1. Ti3Ga5 (space group Pmmm): ML-r2SCAN width of hyperbolic range 0.00 eV
2. Ca6TiCo2Ni3Pt7 (space group Immm): ML-r2SCAN width of hyperbolic range 0.00 eV
3. SrPrZn2Ag22 (space group P3): ML-r2SCAN width of hyperbolic range 0.00 eV
4. Mn5Co12Ru3O10 (space group P4/mmm): ML-r2SCAN width of hyperbolic range 0.04 eV
5. Ta3MnC7 (space group P2_1/m): ML-r2SCAN width of hyperbolic range 0.00 eV
6. Sc8Si3SeS4 (space group R-3m): ML-r2SCAN width of hyperbolic range 0.00 eV
7. La6Sb5Sn (space group Immm): ML-r2SCAN width of hyperbolic range 0.00 eV
8. ordered Mg2Al0.5Ga0.5 (space group C2/m): ML-r2SCAN width of hyperbolic range 0.00 eV
9. YRh4Sr2Si (space group P4/mmm): ML-r2SCAN width of hyperbolic range 0.00 eV
10. La2Au3Al6 (space group P-62m): ML-r2SCAN width of hyperbolic range 0.00 eV
11. MnRh3As4 (space group Pm): ML-r2SCAN width of hyperbolic range 0.00 eV
12. DyFe2Co9 (space group P4/mbm): ML-r2SCAN width of hyperbolic range 0.00 eV